Neural-network predictions for possibly hypothetical materials (not simulated directly):

## LuSc3(BS3)4 in P-1
ML-r2SCAN meta-GGA results
elastic constant C44: 26.2 GPa

## Ta2Pt in Fd-3m
ML-r2SCAN meta-GGA results
elastic constant C44: 111.8 GPa

## Li3Y2InF12 in C2/c
ML-r2SCAN meta-GGA results
elastic constant C44: 37.6 GPa

## NbS2Br2 in C2/m
ML-r2SCAN+rVV10 results
elastic constant C44: 9.4 GPa

## Nd4Zr3O12 in P1
ML-r2SCAN meta-GGA results
elastic constant C44: 66.6 GPa

## Ca3Zn2Ga in P-3m1
ML-r2SCAN meta-GGA results
elastic constant C44: 24.2 GPa

## CaY6Ga5Ru2Rh4 in P4/mmm
ML-r2SCAN meta-GGA results
elastic constant C44: 42.7 GPa

## AcFe4Al8 in I4/mmm
ML-r2SCAN meta-GGA results
elastic constant C44: 59.8 GPa